Surrogate-model predictions

With surrogate HSE06, we obtain for the Ge_C-V_Si complex in 3C-SiC a defect-pair binding energy for Ge_C(+1) + v_Si(+1) → Ge_C–v_Si(+2) of 3.17 eV.
Calculations on an interstitial K atom adjacent to substitutional Si on the Hf site in m-HfO2 with surrogate HSE06 yield a pair binding energy (Si_Hf(0) + K_i(+1) → Si_Hf–K_i(+1)) of 0.9 eV.